These calculated values have been blurred a little, so none is exact

compound & symmetry & case & method & remark & result \\
\hline
ZnSe & F-43m & interstitial N atoms in the +1 charge state, zinc-blende, unpaired electrons: 2 & approximate HSE06 & If the spin changes on the way, to 0 unpaired electrons, the barrier in r2SCAN could be as low as 0.99 eV; If the spin changes on the way, to 0 unpaired electrons, the barrier in HSE06 could be as low as 1.06 eV; In r2SCAN, in the smaller cell, this record's own spin lies at only 0.99 eV at the highest saddle of the path with 0 unpaired electrons & migration barrier (in all three dimensions) 1.39 eV \\
HfO2 & - & Pd_int(+2), polar orthorhombic & approximate r2SCAN & - & migration barrier (along [0 0 1]) 2 eV \\
rock-salt MgO & - & Au interstitial with charge +1 & approximate r2SCAN & - & rate-limiting migration barrier (in all three dimensions) 0.8 eV \\
Al2O3 & C2/m & Mo migration by the interstitial mechanism, θ-phase, charge +2, unpaired electrons: 2 & approximate r2SCAN & - & energy barrier for diffusion (excluding formation) (along [0 1 0]) 0.37 eV \\